| compound | space group | case | functional | remark | result |
|---|---|---|---|---|---|
| Sn₃Si/a-HfO₂ gate stack | - | - | ML-DFT-r2SCAN | a learned potential made the glass | unrelaxed work of separation 0.80 J/m² |
| Pd₁₃Zn₂ | C2/m, No. 12 | (1 0 0) face | ML-DFT-r2SCAN | - | surface energy 1.67 J/m2 |